{"formula": "P", "sg": "R-3m", "case": "dilute Cr solute", "xc": "ML-r2SCAN+rVV10", "heat of solution ΔH_sol from the pure element [eV]": 0.00}
{"formula": "Ti", "sg": "P63/mmc", "case": "dilute solid solution of gallium", "xc": "ML-DFT-r2SCAN", "heat of solution ΔH_sol from the pure element [eV]": -1.15}
{"formula": "α-Cr", "case": "dilute solid solution of zinc", "xc": "ML-DFT-r2SCAN", "heat of solution ΔH_sol from the pure element [eV]": 0.48}
{"formula": "In", "sg": "I4/mmm", "case": "dilute solid solution of nickel", "xc": "ML-DFT-r2SCAN", "heat of solution ΔH_sol from the pure element [eV]": 0.95}